# Surrogate-model predictions for possibly hypothetical materials (not calculations)

We ran ML-r²SCAN+rVV10 shifted to the HSE06 gap on Na2HgTiS4 (space group P21/c) and found that its RI at 589 nm (along c) is 2.50. We ran ML-r²SCAN+U on AuWGaCrO$_{7}$ (space group P2$_{1}$3) (at 300 K) and found that its percent 4-phonon contribution to τ⁻¹ of heat-carrying phonons is 12.4.